Surrogate-model predictions (not first-principles results):

compound; space group; case; method; remark; result
ZrTe3 on 6H-SiC(000-1); -; -; ML-r2SCAN with HSE06 band edges; this method failed a lab check; electron barrier 1.48 eV
interface between Rh2Ge and H-terminated diamond(111); -; -; ML-r2SCAN meta-GGA; -; interface energy 0.34 J/m²
GaAs0.5625Sb0.4375/In0.875Ga0.125As on In0.2325Ga0.7675As(001); -; -; ML-HSE06 + spin-orbit coupling; this method failed a lab check; electron barrier from the first layer into the second -0.66 eV
Rb2U3GeO12; R-3m; -; ML-r2SCAN meta-GGA; -; mean electron mass 21.6 m_e
Ta(110) on SrMoO4(001) (scheelite structure); -; -; ML-r2SCAN+rVV10 with HSE06 band edges; -; electron barrier 0.71 eV
GaN covered by amorphous Ta0.8Hf0.2O2.06N0.23; -; -; ML-r2SCAN with hybrid band edges; "a learned potential made the glass; this method failed a lab check"; electron barrier 1.11 eV
ZrV35Ga14GeC7; P-4m2; -; ML-r2SCAN meta-GGA; -; plasma frequency 1.73 eV
bilayer MoCdTeO6; -; -; ML-r2SCAN+rVV10; this method failed a lab check; work of separation 0.552 J/m²
CuInTe2(110) deposited on Pd3P2S8(0001); -; -; ML-r2SCAN+rVV10; this method failed a lab check; work of separation 0.12 J/m²
Ba2LaSbO6; R-3; Mg_La defect; ML-r2SCAN with HSE06 band edges; further charges may be stable; transition level above valence band (0/-1) 0.98 eV
NaTaO3/La0.5Bi0.5Al0.25Lu0.75O3 heterostructure on BiScO3(001); -; -; an ML model of a dielectric-dependent hybrid + spin-orbit coupling; this method failed a lab check; hole barrier from the first layer into the second -0.86 eV
CsBrO4; Pnna; (1 1 0) surface plane; ML-r2SCAN meta-GGA; -; adsorption energy of H2O by r2SCAN -0.76 eV
Cr2GaC; R-3m; -; ML-r2SCAN meta-GGA; -; plasma frequency 2.31 eV
CaLa2Al2O7; I4/mmm; -; ML-r2SCAN+rVV10; -; mean electron mass 0.66 m_e
h-BN monolayer in contact with HfTe2; -; -; ML-r2SCAN+rVV10 with HSE06 band edges; this method failed a lab check; electron barrier 3.75 eV
Sc2Ti2V4GaGeN5; P4mm; (0 0 1) surface plane; ML-DFT (PBEsol); -; work function 3.97 eV
AlN; P63mc; Au_Al defect; an ML model of the study of a defect (r2SCAN, against HSE06's band edges); further charges may be stable; defect's formation energy in mid-gap, under the growth that favours it 6.28 eV
C15H12O5; P-1; -; ML-r2SCAN+rVV10; -; bulk modulus 14.6 GPa
Be8TeSe7; F-43m; Li on Be's site; ML-HSE06 hybrid DFT; further charges may be stable; transition level above valence band (0/-1) 0.33 eV
CuTe(001) contact to Zr3GeO8(101); -; -; ML-r2SCAN+rVV10 with HSE06 band edges; this method failed a lab check; electron barrier 3.60 eV
ZrNbWN5; P-1; -; ML-r2SCAN meta-GGA; -; mean electron mass 0.94 m_e
Ca2MgCr(CO3)4; P-1; -; ML-r2SCAN+U; without LO-TO splitting; top optical phonon 1510 cm-1
TiMgRuSi; F-43m; -; ML-HSE06 hybrid DFT; -; predicted band gap 1.26 eV
V5Te4; I4/m; (1 1 0) surface plane; ML-r2SCAN meta-GGA; -; adsorption energy of N by r2SCAN 0.45 eV